Learned estimates of DFT results for real and hypothetical materials (not simulated directly).

[ML-r2SCAN+rVV10 and r2SCAN] CdGa₂B₂Sb₄Se (space group P1): hole polaron mass = 0.264 m_e
[ML-r²SCAN] calcium thulium magnesium oxide (Ca₅Tm₈Mg₄O₂₁) (space group I4/m): hole polaron mass = 5.9 m_e
[ML-r²SCAN] Be6WN6 (space group P21): hole polaron mass = 1.78 m_e
[ML-r²SCAN] La2O2Se (space group P-3m1): hole polaron mass = 2.10 m_e